Rough figures, taken from calculations and perturbed at random

approximate HSE06 gives the Sn-vacancy pair (SnSi–VO) in alpha-quartz SiO2 (remark: the host may rearrange around Sn_Si–v_O(-2)) a (−/2−) CTL below the CBM of 0.47 eV.
approximate HSE06 gives the C-Mg pair (CAl–MgAl) in sapphire (Al2O3) a (2+/+) CTL below the CBM of 8.04 eV.
approximate HSE06 predicts that the C-Cu pair (C_O–Cu_i) in monoclinic HfO2 (remark: the host may rearrange around C_O–Cu_i(-3); a level of C_O–Cu_i may be missing) has a (−/3−) CTL below the CBM of 0.51 eV.